Properties predicted by machine learning (not calculations).

When Mn1 Se2 Tl2 in Ibam is calculated with ML-r2SCAN+rVV10, the band gap pressure coefficient is -74 meV/GPa.
We ran ML-r2SCAN+rVV10 on Ca2 S1 Se1 in I4₁/amd and found that its band gap pressure coefficient is -41 meV/GPa.
We ran ML-DFT-r2SCAN on Mn1 P4 in P2₁/c and found that its band gap pressure coefficient is 1 meV/GPa.
When In2 Mo1 Nd2 O9 in P1̄ is calculated with ML-DFT-r2SCAN (remark: 4f levels left out), the band gap pressure coefficient is -10 meV/GPa.
When As4 Ca1 Ga2 Sr2 in C2/m is calculated with ML-r2SCAN+rVV10, the band gap pressure coefficient is -26 meV/GPa.
We ran ML-r2SCAN+U on Ho₂Pt₂O₇ pyrochlore (remark: 4f levels left out) and found that its band gap pressure coefficient is 15 meV/GPa.
When As1 F1 Ga1 in P2₁ is calculated with ML-DFT-r2SCAN, the band gap pressure coefficient is 20 meV/GPa.
We ran ML-r2SCAN+rVV10 on Cu1 S1 Sr1 Te2 Y1 in Cmcm and found that its band gap pressure coefficient is -52 meV/GPa.
We ran ML-DFT-r2SCAN on Ag4 F16 Pd4 Sn1 in P2₁2₁2 and found that its band gap pressure coefficient is -21 meV/GPa.
When Al1 B3 Ba2 O10 Zn2 in P2₁/c is calculated with ML-DFT-r2SCAN, the band gap pressure coefficient is 53 meV/GPa.
When In1 Li1 S1 Se1 in I2₁2₁2₁ is calculated with ML-r2SCAN+rVV10, the band gap pressure coefficient is 53 meV/GPa.
We ran ML-r2SCAN+U on B4 Bi1 Cr3 O12 in R32 and found that its band gap pressure coefficient is 18 meV/GPa.
We ran ML-DFT-r2SCAN on double perovskite Sr₂HoSbO₆ (remark: 4f levels left out) and found that its band gap pressure coefficient is 66 meV/GPa.
When K4HfS4 in P42/nmc is calculated with ML-r2SCAN+rVV10, the band gap pressure coefficient is 92 meV/GPa.
When Ba1 O6 Pt1 W1 in P2 is calculated with ML-r2SCAN+U, the band gap pressure coefficient is 7 meV/GPa.
We ran ML-r2SCAN+U on O5 Pb1 Sn1 Zr1 in C2/c and found that its band gap pressure coefficient is 13 meV/GPa.